Estimated by a model fitted to DFT

With surrogate HSE06, we obtain for Hf on Ga's site next to In on Ga's site in GaSb-I an association energy for Hf_Ga(+1) + In_Ga(0) → Hf_Ga–In_Ga(+1) of 0.01 eV.
With ML-HSE06, we obtain for the Cr interstitial directly beside a single In atom replacing Hf in monoclinic HfO2 a complex binding energy for total charge -3 of 0.07 eV.
Calculations on the -4 state of vacancy-assisted Sr on Al sites (with V_Al) in Al2O3 (θ-phase) with ML-HSE06 yield a migration barrier of 2.82 eV.
Calculations on interstitial Cu diffusion in MgO (Fm-3m) (rock-salt, charge 0) with surrogate r2SCAN yield a kinetic barrier to long-range diffusion of 0.24 eV.
Calculations on a nearest-neighbor pair of interstitial Cu and a V_O vacancy in wurtzite ZnO (P63mc) with ML-estimated HSE06 (remark: shallow levels aren't counted) yield a +4/+3 transition level relative to the CBM (downward) of 2.47 eV.
With ML-predicted r2SCAN, we obtain for Mo in interstitial configuration in charge state +1 in GeO2 (P3121) (α-quartz) a migration barrier of 0.91 eV.
With ML-HSE06, we obtain for the nearest-neighbour pair of a single S atom replacing O and Si on the O sublattice in beta-Ga2O3 (C2/m) (remark: shallow levels aren't counted) a ε(+4/+2) above the valence band maximum of 1.9 eV.
With estimated HSE06, we obtain for C on In's site next to interstitial vanadium (V, which isn't a vacancy) in zinc-blende InP (F-43m) a binding energy for Fermi energy at the valence band edge (positive means attraction) of 0.13 eV.